In place of calculations or measurements, all entries below give a machine-learned model's estimate of what the named method would yield. Some random noise has been added.

Result for the Be-C pair (Be_Ge–C_Si) in zinc blende Si0.5Ge0.5 (alloy with ordered site occupancy), estimated HSE level, Eb (positive if bound) for neutral defects: 0.3 eV.
For a complex of one vacancy and three Se on adjoining lattice sites in silicon-I after capturing the Ti interstitial (remark: all defects neutral), estimated HSE gives the interstitial-to-cluster binding energy as 1.6 eV.
For one Al atom in place of a host Si atom at the interface of Si(100) with an overlayer of Cr (bcc) (remark: an idealized interface), estimated r²SCAN gives the segregation energy as -1.5 eV.
We consider the F(O)–N(O) center in rutile titanium dioxide, for which the estimated HSE binding energy (neutral defects, energy cost of separating the pair) is 2.51 eV.
The estimated r²SCAN result for the relaxed work of adhesion of the Cr(110)/anti-CdI2-structured Ta2C(01-11) junction incorporating an amount of N equivalent to 0.57 ML (remark: not checked against measurements) is about 3.2 J m-2.
With the estimated HSE functional, the pair binding energy (positive if bound) for neutral pair from neutral constituents for a complex of sulfur in an interstitial position and zinc substituting for germanium in zincblende SiGe (an ordered alloy) works out to about 1.7 eV.
We report the estimated HSE pair binding energy (neutral pair from neutral constituents, isolated defects minus complex) for a complex of interstitial H and substitutional H on the N site in gallium nitride as about 3.1 eV.
With the estimated HSE functional, the binding energy (positive if they attract) (between neutral defects) for interstitial Ta next to interstitial vanadium in BN (F-43m) works out to 4.3 eV.
In estimated HSE, the interstitial-to-cluster binding energy associated with the W interstitial bound to the Zn3V cluster in diamond-cubic Ge (Fd-3m) (remark: all defects neutral) is 2.88 eV.
Our estimated HSE estimate of the binding energy for neutral pair from neutral constituents (isolated defects minus complex) for Ni_i-Hf_i in rhombohedral LaAlO3 is 0.87 eV.
For interstitial Ag next to interstitial Zn in zinc-blende InP (F-43m), we find the estimated HSE association energy (positive if bound) for neutral defects to be about 0.7 eV.
Within estimated HSE, the binding energy (positive if they attract) (between neutral defects) for a Sc–Al defect pair (Sc_i–Al_Zn) in ZnSe comes to about 0.0 eV.
The estimated HSE data give the pairing energy (neutral defects, energy released on pairing) for the Au-Ba pair (Au_Ge–Ba_Ge) in zinc blende Si0.5Ge0.5 (modeled as an ordered alloy) as 0.97 eV.
System: a Te–Au defect pair (Te_{As}–Au_{i}) in B3 AlAs; functional: estimated HSE; binding energy of the complex for neutral pair from neutral constituents (energy cost of separating the pair): 1.0 eV.
In this work, the relaxed film-substrate work of separation for an interface holding 10.1 atoms of C per square nanometre between Ir(111) and ZrO2(111) (baddeleyite type) (remark: not checked against measurements) at the estimated r²SCAN level is 0.5 J m-2.
Q: What is the estimated r2SCAN+rVV10 relaxed separation work (lower of the values for leaving the impurity on the film or on the substrate) for In(101) deposited over B at an areal density of 6.0 nm^-2 on MnP-structured NiSi(011) (remark: this method has passed no lab check, and failed one on pairs that react)? A: 1.3 J m-2.
The estimated r²SCAN bulk-to-interface transfer energy (dopant energy at the best interface site minus that in the semiconductor) for a single P atom replacing Si at the Si(100) face beneath a layer of ScIn3 (remark: an idealized interface) is about -0.60 eV.
